compound  space group  method  remark  result
BaSbF₅  P4/nmm, no. 129  ML-r2SCAN+rVV10  -  static dielectric constant 9.8
Pb₀.₅Sr₀.₅SnO₃/LaScO₃ heterojunction, coherently strained to (001)-oriented SrTiO₃  -  an ML model of a dielectric-dependent hybrid + spin-orbit coupling  this method failed a lab check  electron barrier from the first layer into the second 2.26 eV
MoLa₂O₆(10-11) surface  P-3c1, no. 165  ML-DFT (r2SCAN)  -  ionization potential 6.31 eV
CuRb₂Cs₂(110) surface  Pbam, no. 55  ML-r2SCAN+rVV10  -  work function 1.96 eV